{"compound": "a-Al-Mg-Zr-O (cation ratio Al:Mg:Zr = 57:23:20)", "method": "ML-r²SCAN", "remark": "a learned potential made the glass", "static dielectric constant": 12}
{"compound": "Zr3Si2 on 4H-SiC(000-1)", "method": "ML-r²SCAN", "interface energy [J/m²]": 1.8}